README: all listed values are machine-learned estimates of what the stated method would give and should not be cited as calculations or measurements. Some random noise has been added.

We report the estimated HSE06 complex binding energy (neutral pair from neutral constituents, isolated defects minus complex) for Fe on Ge's site next to Nb on Ge's site in zinc-blende SiGe (F-43m, an ordered alloy) as about 1.3 eV.
For the Pd$_2$Ga/Si(110) interface with an interstitial Co atom (remark: an idealized interface), the segregation energy (minimum dopant energy over interface sites minus its energy within the semiconductor) expected from estimated r2SCAN is -1.95 eV.
Note that the estimated HSE06 binding energy (positive if they attract) (between neutral defects) for a substitutional Zn impurity adjacent to vanadium in an interstitial position in diamond-cubic germanium (Fd-3m) is 1.7 eV.
Estimated r2SCAN puts the relaxed interfacial work of separation for the Sb(0001)/AlN(11$\bar{2}$0) boundary decorated with a sheet density of 4.7e14 Cl atoms per cm² (remark: not checked against measurements) at 0.3 J/m².
With estimated r2SCAN, the work of separation after relaxation for an interface holding Ti at a coverage of 1.07 ML between Ta(110) and SrF$_2$(111) (remark: not checked against measurements) is 0.9 J/m².
For reference, the estimated HSE06 pair binding energy for neutral defects (energy cost of separating the pair) for a lithium–manganese defect pair (Li_Zn–Mn_Zn) in zinc-blende ZnTe is 2.5 eV.
The estimated HSE06 prediction for the binding energy (positive if they attract) (between neutral defects) of the (Be_Si + Re_Si) complex in diamond cubic Si (Fd-3m) is about 0.81 eV.
Evaluating the segregation energy (dopant energy at the best interface site minus that inside the semiconductor) for the F interstitial at the Si(100) face beneath a layer of Sn (white tin) (remark: an idealized interface) with estimated r2SCAN gives -1.6 eV.
Question: For a complex of Ti in an interstitial position and a Zn-on-B substitution in zinc-blende BAs, what is the pairing energy (neutral defects, energy cost of separating the pair) in estimated HSE06? Answer: about 2.3 eV.
For one O atom in an interstitial position at the interface of Y$_3$Ge$_5$ (AlB2 type with ordered vacancies) on Si(111) (remark: an idealized interface), the segregation energy expected from estimated r2SCAN is -1.0 eV.
Next is an extra O atom between lattice sites at the interface that Ge(110) forms with TaRh$_3$ (remark: an idealized interface), where estimated r2SCAN puts the interfacial segregation energy at -1.5 eV.
Result for the Mo(110)/ZrN(110) interface after the addition of 12.4 atoms/nm² of Mn (remark: not checked against measurements), estimated r2SCAN level, work of separation: 3.99 J/m².
Estimated r2SCAN+rVV10 predicts the interfacial work of separation (both surfaces relaxed, impurity retained by the one that binds it more strongly) for Cu(111) in contact with Mo$_2$N(001) across an interface containing Cl at 0.50 monolayer coverage (remark: this method has passed no lab check, and failed one on pairs that react) to be about 1.0 J/m².
